# Values estimated by a neural network for real and hypothetical materials (not simulated directly)

With ML-r2SCAN meta-GGA, we obtain for amorphous Hf53Al29Ca18 oxide (remark: a learned potential made the glass) a static k value of 15.0.
With ML-r2SCAN meta-GGA, we obtain for YRh₂Zn₃ in Cmcm, orthorhombic an estimated band gap of 0.00 eV.
Calculations on Sr₂MnZn₃ in Fmmm, orthorhombic with ML-r2SCAN meta-GGA yield a bulk modulus B0 of 36.5 GPa.
Calculations on CuSi₂O₅(212) surface in Pmma, orthorhombic with ML-r2SCAN+U+rVV10 yield a VBM depth below vacuum of 7.23 eV.
With ML-r2SCAN meta-GGA, we obtain for AgS in P6₃/mmc, hexagonal an estimated band gap of 0.00 eV.
With ML-r2SCAN meta-GGA, we obtain for a neutral oxygen vacancy (VO) in CaPO₃ in Pnma, orthorhombic (μ_O at the O-rich limit) an E_form of 4.42 eV.
With ML-r2SCAN meta-GGA, we obtain for amorphous As₆₂P₆Se₃₂ (remark: a learned potential made the glass) a static k value of 13.4.
With ML-RPBE, we obtain for BaCaO₂(001) surface in Pnma, orthorhombic a RPBE adsorption energy of Cl of -0.48 eV.
Calculations on a VPt₂ contact on InGaP₂(001) with ML-r2SCAN with HSE06 band edges (remark: this method failed a lab check) yield an n-type Schottky barrier height of 0.85 eV.
With ML-r2SCAN+rVV10, we obtain for an anti-ThCr2Si2-type La₂BiO₂(101)/tetragonal Ta₅Si₃(101) junction (remark: this method failed a lab check) a work of separation per unit area of 2.08 J m⁻².
Calculations on TiCo₆Te₃O₉F₉ in P1, triclinic with ML-r2SCAN+U yield a ΔEf of -1.95 eV per atom.
With ML-r2SCAN+rVV10, we obtain for Ag9Te8 in R3m an estimated band gap of 0.00 eV.
With ML-DFT (PBEsol), we obtain for TiSc₆Mo₅ in P3m1, trigonal a resistivity ρ at 300 K of 110 μΩ-cm.
With ML-r2SCAN meta-GGA, we obtain for a pair of Co_Fe and Fe_Co antisite defects in Co₂FeGa in Fm-3m, cubic (charge: 0) a swap energy ΔE_swap for two nearby atoms of 0.43 eV.
Calculations on a Hf₃Tl/a-Al₂O₃ gate stack with ML-r2SCAN meta-GGA (remark: a learned potential made the glass) yield a work of adhesion Wad for rigid separation of 1.95 J m⁻².
Calculations on a tetragonal SnO₂(100)/rhombohedral KYS₂(0001) junction with ML-r2SCAN+rVV10 (remark: this method failed a lab check) yield a work of separation per unit area of 0.42 J m⁻².
Calculations on amorphous Al₀.₅₁Ba₀.₃₅Zr₀.₁₄O₁.₃₉₅ with ML-r2SCAN meta-GGA (remark: a learned potential made the glass) yield a static k value of 12.3.
Calculations on amorphous Ga₁₃Ge₁₃Se₇₄ with ML-r2SCAN+D3 (remark: a learned potential made the glass) yield an energy of formation of -0.22 eV per atom.
With ML-r2SCAN meta-GGA, we obtain for FeIn2 in I41/amd a plasma energy ħω_p of 3.13 eV.
With ML-r2SCAN with HSE06 band edges, we obtain for a titanium vacancy (VTi) in Sc₂Ti₂O₇ in C2/m, monoclinic (remark: further charges may be stable) a (0/+) CTL above the VBM of 2.15 eV.
With ML-r2SCAN+rVV10 with HSE06 band edges, we obtain for the YAlO₃(100)/Nb(110) interface an n-type Schottky barrier height of 2.66 eV.
With ML-r2SCAN meta-GGA, we obtain for chromium in platinum at 800 K a free energy of grain boundary segregation of 0.08 eV.
With ML-r2SCAN+rVV10, we obtain for a pair of Ga_Al and Al_Ga antisite defects in GaAlTeS in R3m, rhombohedral (charge: 0) a swap energy ΔE_swap for two nearby atoms of 0.30 eV.
With ML-r2SCAN+rVV10, we obtain for Os(0001) on Ga2O3(11−20) (corundum structure) (remark: this method failed a lab check) an interface separation energy of 2.01 J m⁻².